| Compound | Space group | System | Functional | Remark | Result |
|---|---|---|---|---|---|
| Co$_{6}$NiSb$_{18}$Rh$_{2}$ | P$\bar{3}$1m | - | ML-r2SCAN | - | predicted band gap 0.00 eV |
| SrMo$_{3}$Se$_{3}$N$_{3}$O$_{22}$ | P1 | - | ML-HSE06 | - | predicted band gap 2.67 eV |
| PdTe$_{2}$/1L-MoS$_{2}$ | - | - | ML-r2SCAN+rVV10 | - | unrelaxed work of separation 0.28 J/m² |
| BaCa(O$_{2}$)$_{2}$ | P$\bar{1}$ | - | ML-r2SCAN | - | mean electron mass 0.86 m_e |
| BaZnF$_{4}$(010) surface | C2/c | - | ML-r2SCAN | - | surface energy 0.38 J/m2 |
| MnV$_{2}$Fe$_{4}$Cu$_{2}$O$_{14}$ | Pc | - | ML-r2SCAN+U | - | mean linear thermal expansion at 300 K 7.4 ppm/K |
| clinopyroxene NaScGe2O6 | - | - | ML-r2SCAN | - | hole mass 4.1 m_e |
| interface of InP$_{0.875}$As$_{0.125}$ with Cd$_{0.3125}$Mg$_{0.6875}$S$_{0.3125}$Se$_{0.6875}$ on InP(001) | - | - | ML-HSE06+SOC | this method failed a lab check | hole barrier from the first layer into the second 1.16 eV |
| melt-quenched amorphous silicon tellurium oxide (Si$_{0.71}$Te$_{0.29}$O$_{2}$) | - | - | ML-r2SCAN+rVV10 | a learned potential made the glass | formation energy -2.40 eV/atom |
| Ta | P6$_{3}$/mmc | dilute Bi impurity | ML-r2SCAN | - | heat of solution from its element 0.66 eV |
| NaSbO3/K0.5Ag0.5Nb0.75Sb0.25O3 on KTa0.5Nb0.5O3(001) | - | - | an ML model of a dielectric-dependent hybrid+SOC | this method failed a lab check | electron barrier from the first layer into the second 0.82 eV |
| melt-quenched amorphous As-Se-In (39 at.% Se and 16 at.% In, balance As) | - | - | ML-r2SCAN with HSE06's shift | a learned potential made the glass; this method failed a lab check | predicted Tauc gap 1.11 eV |
| HfTcBi(111) surface | F$\bar{4}$3m | - | ML-r2SCAN | - | surface energy 1.13 J/m2 |
| amorphous Si78Ti11Al11 oxide | - | - | ML-HSE06 | a learned potential made the glass | predicted gap with tail states 4.81 eV |
| Al0.875Ga0.125As0.875P0.125/In0.4375Ga0.5625As0.25P0.75 on GaAs(001) | - | - | ML-HSE06+SOC | this method failed a lab check | electron barrier from the first layer into the second -0.07 eV |
| In$_{4}$Sn$_{3}$O$_{12}$ (100)/SiGe (110) interface | - | - | ML-r2SCAN+rVV10 with HSE06 band edges | - | valence offset (film less substrate) -3.09 eV |
| InSbTe$_{3}$ | R3m | - | ML-r2SCAN+rVV10 | - | bulk modulus 31.9 GPa |
| Cu$_{2}$ZnF$_{8}$ | P4/mcc | - | ML-r2SCAN | - | predicted band gap 1.26 eV |
| spinel LiAl$_{5}$O$_{8}$ | - | neutral V$_{Al}$ center, Al-rich | ML-r2SCAN | - | defect formation energy 12.42 eV |
| Ti$_{3}$PtRh$_{2}$In$_{2}$Al | Amm2 | - | ML-r2SCAN | - | plasma frequency 1.46 eV |
| Ca$_{3}$B$_{2}$N$_{4}$ | Pnnm | As$_{B}$ center | ML-r2SCAN with HSE06 band edges | further charges may be stable | transition level above valence band (0/-1) 2.88 eV |
| CuAuSc$_{2}$O$_{4}$ | Pmmn | - | ML-HSE06 | - | predicted band gap 2.96 eV |
| film of PdSb on InP (100) | - | - | ML-r2SCAN with HSE06 band edges | this method failed a lab check | electron barrier 0.43 eV |
| ZnAl2O4 | Fd-3m | (100) surface | ML-RPBE | - | adsorption energy of N by RPBE 2.48 eV |
| interface of Cd$_{0.5625}$Zn$_{0.4375}$Se with Hg$_{0.6875}$Cd$_{0.1875}$Mg$_{0.125}$S$_{0.875}$Se$_{0.125}$ on InP(001) | - | - | ML-HSE06+SOC | this method failed a lab check | electron barrier from the first layer into the second -0.80 eV |
| IrZn2Sb | Cmc21 | - | ML-HSE06 | - | predicted band gap 0.00 eV |
| Cs$_{5}$Sb$_{5}$As$_{2}$ | C2/m | As/Sb site exchange, charge: 0 | ML-r2SCAN+rVV10 | - | energy to exchange two nearby atoms -0.05 eV |
| Mg$_{2}$ZnGe$_{3}$Se$_{6}$ | Pna2$_{1}$ | - | an ML model of an optimally tuned hybrid with spin-orbit coupling | - | predicted band gap 2.05 eV |
| KOH | P21/c | - | ML-r2SCAN | - | static permittivity 7.4 |
| ZrTiTe$_{2}$Se$_{2}$ | I$\bar{4}$ | - | ML-r2SCAN+rVV10 | without LO-TO splitting | top optical phonon 282 cm-1 |
| SrCaCd$_{2}$Pb$_{2}$N$_{3}$F$_{3}$ | R3m | - | ML-r2SCAN | - | energy of formation -1.43 eV/atom |
| Ba$_{2}$ZrS$_{4}$ (001)/CdO (100) interface, coincidence cell 2 | - | - | ML-r2SCAN+rVV10 with HSE06 band edges | - | valence offset (film less substrate) 0.50 eV |